Compound, Space group, Method, Reflectance (650 nm) [%]
ScAlCu₂Pd₃Rh, P1, ML-r²SCAN, 56
Ca₃MgCu₃, Cmcm, ML-r²SCAN, 78
BaLaCuSi3, Fmmm, ML-r²SCAN, 43
CaCu₂GeSi, I4mm, ML-r²SCAN, 42